Estimates, from a fitted model

For each compound: ML-estimated melting temperature [K]; ML-estimated thermal conductivity κ [W/m·K]; ML-estimated average atomic volume [Å³]
Mn4Fe: 1400 10 12.3
dysprosium monoselenide: 2500 21 23
CsPt5: 1700 18 19.4
LiHoTl6Se5: 970 0.40 28
Ru3O4: 1600 16 10.4
ReI2: 930 2.0 32
AuI2: 610 1.1 35
H3KO2: 520 2.1 10.5
KYbAs3F19: 550 1.5 14.8
Ca4Nb2O9: 2300 3.4 12.8
C2/m LuBr3: 1200 1.5 33
WO: 2200 25 11.3
sulfur monoxide: 290 4.3 19.5
NaGaI4: 570 0.60 40
GdHf2: 2000 11 25
Rb3EuBr6: 920 0.9 40